Rough figures, taken from calculations and perturbed at random

According to approximate r2SCAN, V_Ti-mediated Ga_Ti diffusion in rocksalt TiC (remark: The search reached its limit of time before it had tried every likely hop, so a lower path is likelier than usual; In r2SCAN the search met a form with two or more host atoms on other elements' sites, 3.9 eV under the path's top; The C atoms round a vacancy of Ti can bond to each other in many ways, of which a search meets only some) has an Em (3D) of 6.91 eV.

According to approximate r2SCAN, diffusion of interstitial La in orthorhombic YF3 (+3 charge state) (remark: In r2SCAN a form with the displaced host atom further from the guest, or the host further rearranged, lies up to 0.4 eV below the lowest compact form) has an energy barrier for migration within the (1 0 0) plane of 1.96 eV.

According to approximate HSE06, diffusion of interstitial Ta in diamond-cubic Si (+1 charge state, unpaired electrons: 2) has an Em (3D) of 2.19 eV.

At the approximate r2SCAN level, V_Sc-mediated Sn_Sc diffusion in bixbyite Sc2O3 (-2 charge state) shows an Em (3D) of 2.68 eV.

At the approximate HSE06 level, diffusion of interstitial Al in 4H-SiC (+3 charge state) shows an energy barrier for migration within the (0 0 1) plane of 2.37 eV.

According to approximate r2SCAN, diffusion of interstitial vanadium in garnet Y3Al5O12 (+2 charge state, unpaired electrons: 3) has an Em (3D) of 1.31 eV.

According to approximate r2SCAN, Al migration by the vacancy mechanism in ZnSe (space group F-43m) (zinc-blende, on Zn's site, paired with a vacancy of Zn, charge -1) has an Em (3D) of 1.41 eV.

At the approximate r2SCAN level, V_Nb-mediated Pd_Nb diffusion in bcc Nb shows an Em (3D) of 1.71 eV.

At the approximate HSE06 level, diffusion of interstitial C in zircon-type HfSiO4 (-2 charge state) shows a migration energy along [1 0 0] of 1.31 eV.

At the approximate HSE06 level, diffusion of interstitial Au in ordered ferroelectric Hf0.5Zr0.5O2 (+3 charge state) (remark: r2SCAN's barrier changed by +0.33 eV from the smaller supercell to the larger, so it may not be converged in the cell's size) shows a migration energy along [1 0 0] of 2.38 eV.

According to approximate r2SCAN, V_Te-mediated P_Te diffusion in zincblende ZnTe (-1 charge state) has an Em (3D) of 2.32 eV.

According to approximate r2SCAN, diffusion of interstitial F in α-quartz GeO2 (+1 charge state) has a migration energy along [0 0 1] of 0.99 eV.

At the approximate HSE06 level, V_Hf-mediated Sn_Hf diffusion in polar orthorhombic HfO2 (-4 charge state) (remark: The r2SCAN search in the smaller supercell gave a path whose top lies 0.5 eV above this path's highest saddle in that same cell; The r2SCAN search in 96 sites also met a path whose top is at only about 2.2 eV) shows a migration energy along [0 0 1] of 2.29 eV.

According to approximate r2SCAN, Mn migration by the interstitial mechanism in Al2O3 (space group R-3c) (corundum, charge +3, unpaired electrons: 2) (remark: If the spin changes on the way, to 4 unpaired electrons, the barrier in r2SCAN could be as low as 2.45 eV; In HSE06 the form with 4 unpaired electrons is 0.11 eV lower, and its own barrier is 2.27 eV) has an Em (3D) of 3.29 eV.

At the approximate HSE06 level, diffusion of interstitial Ag in monoclinic ZrO2 (+1 charge state) shows an Em (3D) of 2.43 eV.

According to approximate HSE06, diffusion of interstitial As in bixbyite In2O3 (+3 charge state) has an Em (3D) of 1.17 eV.